Estimated by a model fitted to DFT

When Co (111) [Fm-3m] on top of CsAu (110) [Pm-3m] is calculated with ML-predicted r²SCAN+rVV10 (remark: this method failed a lab check: work of separation), the W_sep is 1.23 J/m2. When PbS (100) [Fm-3m] on top of TmNiSb (110) [F-43m] is calculated with ML-predicted r²SCAN+rVV10, the W_sep is 1.4 J/m2. We ran ML-predicted r²SCAN+rVV10 on TaSb2 (001) [C2/m] on top of BaO2 (110) [I4/mmm] (remark: this method failed a lab check: work of separation) and found that its W_sep is 3.75 J/m2. When TaC (100) [Fm-3m] on top of ThOS (001) [P4/nmm] is calculated with ML-predicted r²SCAN+rVV10 (remark: this method failed a lab check: work of separation), the W_sep is 0.8 J/m2. We ran ML-predicted r²SCAN+rVV10 on Hf5Ge3 (0001) [P6_3/mcm] on top of CdS (111)B [F-43m] (remark: this method failed a lab check: work of separation) and found that its W_sep is 2.68 J/m2. We ran ML-predicted r²SCAN+rVV10 on CaPtO3 (110) [Cmcm] on top of InTaO4 (110) [P2/c] and found that its W_sep is 2.77 J/m2. We ran ML-predicted r²SCAN+rVV10 on Immm LiC(101) on I4/mmm Sr2TiO4(001) and found that its W_sep is 1.11 J/m2. When Sr2Ru3O10 (100) [C2/m] on top of MoS2 (0001) [P6_3/mmc] is calculated with ML-predicted r²SCAN+rVV10 (remark: this method failed a lab check: work of separation), the W_sep is 0.39 J/m2.